Approximate values from a learned model for known or invented materials (not first-principles results):

- Cu2NiRuF13 [P-1]: ML-r2SCAN refractive index anisotropy (Δn) 0.37